Estimates, from a fitted model

# ML-estimated bandgap [eV]; ML-estimated room-temperature thermal conductivity [W/(cm K)]; ML-estimated melting point [K]; ML-estimated shear modulus [GPa]
Ba₀.₀₃Pb₀.₉₇Se: 0.26, 0.0151, 1343, 26.1
Br0.5N0.5: 3.3, 0.0203, 237, 4.25
MgAg₁.₉Tl₀.₁SiSe₄: 2.3, 0.00370, 1103, 14.5
AuBr₆Cs₂Na: 1.5, 0.00410, 696, 6.7
β-HgCrO₄: 2.2, 0.0229, 908, 17.7
ZrTe3Ag2: 0.42, 0.0052, 1170, 16.3
Tl₂Hg₃S₃.₇₆Se₀.₂₄: 1.9, 0.00336, 788, 10.7
KBa₂Nb₃O₁₀ (P2₁/m, monoclinic): 3.3, 0.0167, 1704, 54